Estimates for ideal, clean interfaces

compound & method & remark & result \\
\hline
P63/mcm Zr5Si3(10-10) on Fm-3m TbAs(100) & ML-predicted r2SCAN+rVV10 & - & work of interfacial separation 2.3 J m-2 \\
Zr(0001) [P63/mmc] with a WC(10-11) [P-6m2] overlayer & ML-predicted r2SCAN+rVV10 & - & work of interfacial separation 4.7 J m-2 \\
CaCN2(01-12) [R-3m] with a TbHg(111) [Pm-3m] overlayer & ML-predicted r2SCAN+rVV10 & this method failed a lab check: work of separation & work of interfacial separation 0.9 J m-2 \\
Al2O3(0001) (corundum type)/Pb(111) interface & ML-predicted r2SCAN+rVV10 & this method failed a lab check: a work of adhesion's change between two substrates & work of separation (WoS) 0.6 J m-2 \\